Machine-learning estimates, not calculations

| crystal | symmetry | system | functional | result |
|---|---|---|---|---|
| Al2O3 | C2/m | interstitial Re atom carrying total charge +1, θ-phase | estimated r2SCAN | migration barrier 0.98 eV |
| rhombohedral LiTaO3 | - | diffusing Se interstitials in the -2 charge state | estimated r2SCAN | rate-limiting migration barrier 1.16 eV |
| YF3 | Pnma | interstitial Te atom, q = -2, orthorhombic | ML-estimated r2SCAN | hopping barrier for long-range diffusion 1.03 eV |
| ZrO2 | - | Fe_Zr–V_Zr complex [-3], monoclinic | ML-predicted r2SCAN | migration energy 2.69 eV |
| rock-salt MgO | - | Sb in interstitial configuration, q = +3 | surrogate r2SCAN | diffusion barrier 2.06 eV |
| ordered crystalline IGZO | - | vanadium hopping between interstitial positions, 2+ charge state | surrogate HSE06 | migration barrier 1.13 eV |
| 4H-SiC | - | Ta(Si) diffusing via V(Si) in charge state -2 | ML-estimated r2SCAN | activation energy for migration 3.3 eV |
| TaN | P-6m2 | N-site Hf with an adjacent N vacancy, WC-type | surrogate r2SCAN | migration energy 4.83 eV |
| HfO2 | Pca21 | interstitial Ti atom [+1], polar orthorhombic | ML-estimated r2SCAN | migration barrier 2.74 eV |
| YOF | - | mobile interstitial Mn with charge 0, rhombohedral | ML-predicted r2SCAN | kinetic barrier to long-range diffusion 2.03 eV |
| litharge-type SnO | - | Co_int^+3 | ML-estimated HSE06 | long-range migration barrier 0.96 eV |
| HfSiO4 | - | interstitially diffusing Mo in the 0 charge state, zircon-type | ML-HSE06 | migration barrier 0.95 eV |
| SiGe | F-43m | migration of interstitial tantalum, ordered zinc-blende, charge -1 | surrogate HSE06 | long-range migration barrier 2.09 eV |
| quartz-type GeO2 | - | mobile interstitial B, q = -1 | surrogate r2SCAN | long-range migration barrier 2.04 eV |
| β-Ga2O3 | - | +3 state of interstitial Mo | ML-estimated r2SCAN | migration barrier 1.45 eV |
| zinc-blende ZnSe | - | F_Se-V_Se pair with charge +1 | ML-HSE06 | hopping barrier for long-range diffusion 2.33 eV |
| La2O3 | - | +5 state of interstitial Ta, hexagonal | ML-HSE06 | hopping barrier for long-range diffusion 1.65 eV |
| Sc2O3 | Ia-3 | La_Sc–V_Sc complex, q = -3, bixbyite | ML-r2SCAN | kinetic barrier to long-range diffusion 2.93 eV |
| β-Si3N4 | - | N-site S with an adjacent N vacancy carrying total charge 0 | ML-estimated HSE06 | hopping barrier for long-range diffusion 5.26 eV |
| TiO2 | - | Lu in interstitial configuration, q = +3, rutile | surrogate r2SCAN | migration energy 1.53 eV |
| ZnTe | F-43m | Ge_Zn with a neighbouring V_Zn, q = -2, zinc-blende | ML-predicted r2SCAN | migration barrier 1.51 eV |
| BAs | - | Hf on interstitial sites [+4], zinc-blende | ML-r2SCAN | activation energy for migration 2.7 eV |
| HfZrO4 | Pc | Si on interstitial sites with charge 0, ordered ferroelectric | ML-r2SCAN | migration barrier 1.24 eV |
| Si | - | Cr interstitial carrying total charge 0, diamond-cubic | ML-r2SCAN | kinetic barrier to long-range diffusion 0.95 eV |
| cubic Y<sub>2</sub>O<sub>3</sub> | Ia-3 | interstitial vanadium diffusion, bixbyite, q = +3 | ML-DFT (r2SCAN) | migration barrier 1.96 eV |
| zinc-blende AlAs | - | Re on the Al site paired with a Al vacancy, q = -2 | surrogate r2SCAN | migration barrier 2.28 eV |
| germanium | - | Fe on Ge moving with a neighbouring V_Ge with charge +1 | ML-predicted HSE06 | activation energy for migration 0.91 eV |
| In2O3 | Ia-3 | Sb in interstitial configuration in the +1 charge state, bixbyite | ML-predicted HSE06 | long-range migration barrier 0.99 eV |
| WS2 | P63/mmc | migration of interstitial Ge, bulk 2H, charge 0 | ML-estimated HSE06 | migration barrier 0.98 eV |
| ZnO | P63mc | interstitial rhenium diffusion, wurtzite, charge +2 | ML-r2SCAN | migration barrier 0.98 eV |
| CaF2 | - | Zr interstitial with charge +2, fluorite-type | ML-predicted HSE06 | diffusion barrier 1.99 eV |
| GaSb | - | vacancy-mediated Nb_Ga (V_Ga partner) in charge state +2, zinc-blende | ML-predicted HSE06 | migration energy 1.9 eV |